Estimates from a network trained on simulations:

Formula & Space group & Functional & DD-r²SCANH direct–fundamental gap difference Eg,dir − Eg [eV] \\
\hline
Zn5O4S & Imm2 & ML-DD-r2SCANH with spin-orbit coupling & 0.00 \\
triclinic Ga₂Lu₂MoO₁₁Zr & P1 & ML-DD-r2SCANH with spin-orbit coupling & 0.06 \\